Rough figures, taken from calculations and perturbed at random

approximate HSE predicts that the Nb_{Hf}–S_{O} complex in m-HfO2 (remark: some electrons of Nb_Hf–S_O(-2) may be the host's own; a level of Nb_Hf–S_O may be missing) has a double acceptor level (-/2-) above E_v of 5.46 eV.
approximate HSE predicts that the Sn_{Ga}–Vac_{Ga} complex in GaN has an E_bind ((Sn_{Ga}-Vac_{Ga})⁰ formed from Sn_{Ga}⁺ + Vac_{Ga}⁻, > 0 is attractive) of 0.45 eV.
approximate HSE gives the Cl_{O}–Ge_{Zr} complex in monoclinic ZrO2 in P2_1/c (remark: Cl_O–Ge_Zr(+5) may not be converged; the host may rearrange around Cl_O–Ge_Zr(+5)) a transition level (5+/+) above E_v of 0.17 eV.
approximate r²SCAN gives Zn migration by the vacancy mechanism in Ga2O3 in C2/m (β-phase, on Ga's site, paired with a vacancy of Ga, charge -4) (remark: The guest and the vacancy have formal charges of one sign, so they may repel, and be kept together only by the definition) a migration barrier along [0 0 1] of 1.9 eV.